Machine-learning estimates, not calculations

ML-r2SCAN+rVV10 gives Al (001) deposited on Ti-ended PbTiO3 (100) (remark: this method failed a lab check: a work of adhesion's change between two substrates) a work of interfacial separation per unit area of 1.3 J m⁻².
ML-r2SCAN+rVV10 predicts that cubic V3Ge (111)/cubic SrTl (111) has an interface separation energy of 2.1 J m⁻².